Calculated results with some random noise added

The Ta-Mg pair (Ta_Hf–Mg_Hf) in ferroelectric orthorhombic hafnium dioxide was studied in approximate DFT-HSE06 (remark: some electrons of Mg_Hf–Ta_Hf(-5) may be the host's own; Mg_Hf–Ta_Hf(-5) may not be converged; some electrons of Mg_Hf–Ta_Hf(-6) may be the host's own; Mg_Hf–Ta_Hf(-6) may not be converged), where its (5-/6-) charge transition level above the VBM equals 5.78 eV.

Within approximate DFT-HSE06, the O-W pair (Oᵢ–W_Hf) in hafnium zirconate (space group Pc) (ordered arrangement of the alloy atoms) is found to have an association energy (energy released on pairing) for (W_Hf–Oᵢ) (q = 0) from W_Hf (q = +2) + Oᵢ (q = -2) of 0.66 eV.

Within approximate DFT-HSE06, the O-C pair (O_C–C_Si) in 3C-carborundum (space group F4̄3m) (remark: at or just beyond a band edge in HSE06) is found to have a (+/0) charge transition level above the VBM of 2.27 eV.